Estimated by a model fitted to DFT

Q: What does ML-estimated HSE06 give for a defect pair of a vanadium interstitial and a Se dopant on a P site in ZB indium phosphide?
A: The binding energy (positive if they attract) (Fermi level at the valence band's top) is -1.05 eV.

Task: estimate the ML-r2SCAN result for vacancy-assisted diffusion of substitutional P on O sites in monoclinic hafnium oxide (triply positive).
Answer: migration barrier 2.3 eV

Q: What does ML-estimated HSE06 give for N on O's site next to interstitial O in monoclinic ZrO2 (space group P21/c)?
A: The binding energy (positive if they attract) (N_O(+4) + O_i(+1) → N_O–O_i(+5)) is 1.87 eV.

Q: What does ML-estimated HSE06 give for S on O's site next to S on O's site in alpha-quartz GeO2 (space group P3121) (remark: shallow levels aren't counted)?
A: The transition level above valence band (+1/0) is 2.26 eV.

Q: What does estimated HSE06 give for Zn on Ga's site next to interstitial vanadium (V, which isn't a vacancy) in CuAu-I ordered InGaAs2 (space group P-4m2) (an ordered alloy) (remark: shallow levels aren't counted)?
A: The transition level below conduction band (+1/0) is 0 eV.

Task: estimate the ML-predicted HSE06 result for a defect pair of a vanadium dopant on a Si site and a S dopant on a C site in zincblende silicon carbide (remark: shallow levels aren't counted).
Answer: transition level above valence band (+2/+1) 0.91 eV

Q: What does ML-estimated HSE06 give for a defect pair of a Se dopant on a Si site and an In dopant on a Ge site (Se<sub>Si</sub>–In<sub>Ge</sub>) in zincblende Si<sub>0.5</sub>Ge<sub>0.5</sub> (space group F-43m) (an ordered alloy)?
A: The binding energy (positive if they attract) (Fermi level at the valence band's top) is 1.16 eV.

Task: estimate the estimated HSE06 result for a defect pair of a F interstitial and a Zr dopant on a B site (F<sub>i</sub>–Zr<sub>B</sub>) in hexagonal boron nitride.
Answer: binding energy (positive if they attract) (Zr_B(-1) + F_i(-1) → Zr_B–F_i(-2)) 0.72 eV

Q: What does ML-predicted HSE06 give for a defect pair of a C interstitial and a Ge dopant on a Zn site (C<sub>i</sub>–Ge<sub>Zn</sub>) in wurtzite zinc oxide (space group P6<sub>3</sub>mc) (remark: shallow levels aren't counted)?
A: The transition level above valence band (+1/0) is 2.19 eV.

Q: What does ML-HSE06 give for a defect pair of a Cl dopant on an O site and a B dopant on a Ce site (Cl<sub>O</sub>–B<sub>Ce</sub>) in cubic ceria (remark: shallow levels aren't counted)?
A: The transition level above valence band (0/-1) is 3.29 eV.

Task: estimate the estimated HSE06 result for a defect pair of a Sn dopant on a Cd site and a Ca dopant on a Cd site (Sn<sub>Cd</sub>–Ca<sub>Cd</sub>) in zincblende cadmium telluride (space group F-43m).
Answer: binding energy (positive if they attract) (Ca_Cd(0) + Sn_Cd(+2) → Ca_Cd–Sn_Cd(+2)) 0.08 eV

Q: What does ML-predicted HSE06 give for a defect pair of a Li interstitial and a H interstitial (Li<sub>i</sub>–H<sub>i</sub>) in wurtzite gallium nitride?
A: The binding energy (positive if they attract) (H_i(+1) + Li_i(+1) → H_i–Li_i(+2)) is -0.23 eV.

Task: estimate the estimated HSE06 result for a defect pair of a W dopant on a Ga site and a Cd dopant on a Ga site (W<sub>Ga</sub>–Cd<sub>Ga</sub>) in β-gallium oxide.
Answer: binding energy (positive if they attract) (between neutral defects) 3.12 eV

Q: What does ML-estimated HSE06 give for a defect pair of an Y dopant on a Mg site and a B dopant on a Mg site (Y<sub>Mg</sub>–B<sub>Mg</sub>) in rocksalt magnesium oxide?
A: The binding energy (positive if they attract) (B_Mg(-1) + Y_Mg(0) → B_Mg–Y_Mg(-1)) is 1.71 eV.

Q: What does estimated HSE06 give for a defect pair of a Ta dopant on a Ga site and a Fe dopant on a Ga site (Ta<sub>Ga</sub>–Fe<sub>Ga</sub>) in zincblende gallium arsenide (space group F-43m)?
A: The binding energy (positive if they attract) (Fe_Ga(-1) + Ta_Ga(+1) → Fe_Ga–Ta_Ga(0)) is 0.43 eV.

Q: What does ML-predicted HSE06 give for Au migration by the interstitial mechanism in LaAlO3 (space group R-3c) (rhombohedral, charge -1)?
A: The migration barrier is 1.15 eV.

Q: What does estimated r2SCAN give for vacancy-assisted diffusion of substitutional Hf on Ga sites in zincblende gallium antimonide (singly positive)?
A: The migration barrier is 1.89 eV.

Task: estimate the surrogate HSE06 result for Ti on Si's site next to Y on Si's site in beta-Si3N4 (space group P63/m).
Answer: binding energy (positive if they attract) (between neutral defects) 0.25 eV

Q: What does surrogate HSE06 give for a defect pair of a vacancy on the O sublattice and a Mn dopant on an In site (V<sub>O</sub>–Mn<sub>In</sub>) in bixbyite indium oxide (space group Ia-3) (remark: shallow levels aren't counted)?
A: The transition level below conduction band (+3/+2) is 2.04 eV.

Task: estimate the ML-predicted HSE06 result for Be on Hf's site next to Zr on O's site in HfZrO4 (space group Pc) (an ordered alloy).
Answer: binding energy (positive if they attract) (Fermi level at the conduction band's bottom) 0.8 eV

Q: What does ML-estimated HSE06 give for a defect pair of a Li interstitial and a P dopant on a Si site (Li<sub>i</sub>–P<sub>Si</sub>) in sinoite (disilicon dinitride oxide)?
A: The binding energy (positive if they attract) (Fermi level at the conduction band's bottom) is 0.72 eV.

Task: estimate the ML-predicted HSE06 result for a defect pair of the N self-interstitial and a Cd dopant on an Al site (N<sub>i</sub>–Cd<sub>Al</sub>) in wurtzite aluminum nitride.
Answer: binding energy (positive if they attract) (Cd_Al(0) + N_i(+1) → Cd_Al–N_i(+1)) 1.18 eV

Task: estimate the ML-estimated HSE06 result for a defect pair of a Na dopant on a W site and a Ba dopant on a W site (Na<sub>W</sub>–Ba<sub>W</sub>) in 2H-tungsten diselenide.
Answer: binding energy (positive if they attract) (between neutral defects) 2.51 eV

Task: estimate the surrogate HSE06 result for a defect pair of a S dopant on an O site and an Al dopant on a Ti site (S<sub>O</sub>–Al<sub>Ti</sub>) in tetragonal strontium titanate (space group I4/mcm) (remark: shallow levels aren't counted).
Answer: transition level above valence band (+3/+1) 1.44 eV